A fitted model's guesses for materials that may not exist.

Crystal  Symmetry  Functional  Remark  Result
ordered Ba₀.₁Sr₀.₄Ca₀.₅  P4/mmm, tetragonal  ML-r2SCAN meta-GGA  -  E_f 0.03 eV/atom
Fr₃PdH₅  P4/mbm, tetragonal  ML-r2SCAN meta-GGA  -  G-modulus 6.8 GPa
β-AlGaO₃/β-Ga₂O₃ heterojunction (substrate: β-Al₀.₇₅In₀.₅Ga₀.₇₅O₃(010))  -  an ML model of a dielectric-dependent hybrid + SOC  this method failed a lab check  conduction band offset (second layer relative to the first layer) -1.02 eV
LaAl₀.₅Sc₀.₅O₃/KTaO₃ heterojunction (substrate: NdScO₃(001))  -  an ML model of a dielectric-dependent hybrid + SOC  this method failed a lab check  valence band offset (first layer relative to the second layer) -0.02 eV
K₀.₅Na₀.₅Ta₀.₇₅Nb₀.₂₅O₃/LaAlO₃ heterojunction (substrate: BiScO₃(001))  -  an ML model of a dielectric-dependent hybrid + SOC  this method failed a lab check  valence band offset (first layer relative to the second layer) -0.03 eV
Y(CN₂)F  Cmcm, orthorhombic  ML-r2SCAN meta-GGA  -  ion-clamped dielectric constant (r²SCAN) 3.87
La0.5Bi0.5Al0.25Sc0.75O3/PbSnO3 on Ba0.5Sr0.5TiO3(001)  -  an ML model of a dielectric-dependent hybrid + SOC  this method failed a lab check  valence band offset (first layer relative to the second layer) 0.29 eV
MgEr on top of ZnO(0001)  -  ML-r2SCAN meta-GGA  -  interfacial energy -7.10 J m-2